A machine-learned model estimated all of the following values to approximate the stated functional; they are not calculations or measurements. Some random noise has been added.

For the bismuth-lithium pair (Bi_S–Li_Mo) in molybdenite (molybdenum disulphide) (P6_3/mmc, hexagonal), surrogate hybrid DFT (HSE06) gives the association energy (> 0 is attractive) for neutral defects as 0.9 eV.
For a complex of a Pd substitutional on Si and the vanadium interstitial in hafnon (HfSiO$_{4}$), the binding energy (positive if they attract) (between neutral defects) at the surrogate hybrid DFT (HSE06) level of theory is 8.55 eV.
Density functional theory with surrogate hybrid DFT (HSE06) puts the stepwise interstitial binding energy for the Fe_i defect added to a dopant-vacancy complex of composition Be2V in α-germanium (remark: all defects neutral) at 2.7 eV.
The short answer is that the surrogate DFT (r2SCAN) relaxed work of separation (impurity left on the energetically preferred surface) for an overlayer of chromium(110) on yttrium orthosilicate (001) (X2 oxyorthosilicate structure) with 2.8e14 atoms/cm² of Al at the buried interface (remark: not checked against measurements) is 1.85 J/m^2.
The surrogate DFT (r2SCAN) prediction for the segregation energy (best interface site versus semiconductor bulk, negative values favour pile-up) of an interstitial vanadium atom placed at the cobalt disilicide (fluorite type)-on-germanium(110) interface (remark: an idealized interface) is -3.87 eV.
The binding energy of the complex (neutral pair from neutral constituents, positive if bound) that surrogate hybrid DFT (HSE06) assigns to Ta_i–H_O in cassiterite (SnO2) is 0.63 eV.
Note that the surrogate hybrid DFT (HSE06) binding energy of the complex for neutral defects (energy released on pairing) for the Co_Si-Hᵢ complex in diamond cubic Si (Fd3̄m) is about 2.09 eV.
Applied to the (O_i + Co_Ge) complex in rutile germanium oxide (P4_2/mnm), surrogate hybrid DFT (HSE06) gives the binding energy for neutral defects (positive if bound) as 0.46 eV.
Checked the surrogate hybrid DFT (HSE06) binding energy E$_b$ (> 0 is attractive) for neutral defects for N on O's site next to interstitial Ru in rutile TiO2 (P42/mnm) and got 3.1 eV.
What does surrogate hybrid DFT (HSE06) give for the binding energy of the complex for neutral defects (energy released on pairing) of a C substitutional on O neighboring a Mn substitutional on Ti (C_O–Mn_Ti) in antiferrodistortive SrTiO₃? about 3.24 eV.
Surrogate DFT (r2SCAN) | a single N atom replacing Si at the interface that SiGe(100) forms with amorphous Ti0.6Zn0.4O1.6 (remark: an idealized interface; a learned potential made the glass) | segregation energy per dopant atom | -2.2 eV
We consider platinum(001) deposited over 1/2 ML of Cl on tungsten trioxide (010) (monoclinic tungsten trioxide structure) (remark: this method failed a lab check: a work of adhesion's change between two substrates), for which the surrogate r²SCAN+rVV10 interfacial work of separation is 0.3 J/m^2.
